# Estimates from a network trained on simulations for real and hypothetical materials

Task: estimate the ML-r²SCAN result for the copper gold tin telluride Cu2AuSnTe4 (#121).
Answer: G 17.0 GPa

Q: What does ML-r²SCAN give for the thorium tin carbide Th3SnC (#166)?
A: The predicted bandgap is 0.00 eV.

Q: What does ML-r²SCAN+rVV10 give for Be3Sb2P4 (#15)?
A: The formation energy is -0.20 eV/atom.

Q: What does ML-r²SCAN give for Zn2Co3Ir8Os3O2 (I-4m2)?
A: The predicted bandgap is 0.00 eV.

Q: What does ML-r²SCAN and HSE06 give for KGdMgWO6 (#4)?
A: The ε_inf is 3.80.

Task: estimate the ML-r²SCAN with HSE06 band edges result for N on Te's site in V4SiTe4S4 (F-43m) (in the growth that favours it most) (remark: further charges may be stable).
Answer: energy of defect formation with the Fermi level at the gap centre 2.40 eV

Task: estimate the ML-r²SCAN+rVV10 result for C3H16Nb2P2O8 (#15).
Answer: predicted bandgap 3.72 eV

Task: estimate the ML-r²SCAN+rVV10 result for amorphous Ge-Si-O-N (cation ratio Ge:Si = 61:39, N/(N+O) = 0.49) (remark: a learned potential made the glass).
Answer: dens. 3.87 g/cc

Task: estimate the ML-HSE06 result for the copper niobium telluride Cu2NbTe4 (#111).
Answer: predicted bandgap 0.00 eV

Q: What does ML-r²SCAN+rVV10 with HSE06 band edges give for single-layer tin monoxide on a Td-MoTe2 electrode (remark: this method failed a lab check)?
A: The n-type barrier height is 2.51 eV.

Task: estimate the ML-r²SCAN with HSE06 band edges result for a Mo8P5/zinc oxide (0001) Schottky contact (remark: this method failed a lab check).
Answer: n-type barrier height -0.17 eV

Task: estimate the ML-r²SCAN with hybrid band edges result for the Si3Ge–a-Ba0.8Sc0.2O1.1 interface (remark: a learned potential made the glass; this method failed a lab check).
Answer: conduction band offset (insulator relative to the semiconductor) 1.25 eV

Q: What does ML-r²SCAN+rVV10 give for P63/mmc Ti2GaC(0001) on I4/mmm WSi2(101) (remark: this method failed a lab check)?
A: The work of separation is 4.53 J/m².

Task: estimate the ML-r²SCAN result for MgScAlSnO6 (#146).
Answer: B0 186 GPa

Q: What does ML-r²SCAN with HSE06 band edges give for a K-on-Ni antisite defect in potassium sodium nickel oxide KNa2NiO2 (#139) (in the growth that favours it most) (remark: further charges may be stable)?
A: The energy of defect formation with the Fermi level at the gap centre is 1.76 eV.

Q: What does ML-r²SCAN give for the (100) surface of Hf2Co2Zn (P4/mbm)?
A: The WF is 3.97 eV.

Task: estimate the ML-r²SCAN result for intermetallic Ba2Co5Zn5 (#12).
Answer: ωp 2.72 eV

Q: What does ML-r²SCAN+rVV10 give for C3H5CdBr3N2 (#15)?
A: The hole mass is 3.2 m0.

Q: What does ML-r²SCAN+rVV10 with HSE06 band edges give for single-layer platinum disulfide on a ruthenium (11-20) electrode (remark: this method failed a lab check)?
A: The n-type barrier height is 1.82 eV.

Task: estimate the ML-r²SCAN result for ZrSc2Ru3 (P6/mmm).
Answer: predicted bandgap 0.00 eV

Task: estimate the ML-r²SCAN+rVV10 result for amorphous BaHfLuOx (Ba:Hf:Lu = 59:35:6) (remark: a learned potential made the glass).
Answer: formation energy per atom (E_form) -3.38 eV/atom

Task: estimate the ML-r²SCAN result for the Mo_W + W_Mo antisite pair in ordered W0.75Mo0.25SeS (#6) (charge: 0).
Answer: formation energy of a close antisite pair -0.13 eV

Task: estimate the ML-r²SCAN+rVV10 result for La5As4Se (#71).
Answer: predicted bandgap 0.00 eV

Task: estimate the ML-HSE06 result for the lanthanum lutetium oxide La5Lu11O24 (#1).
Answer: ε_inf 3.73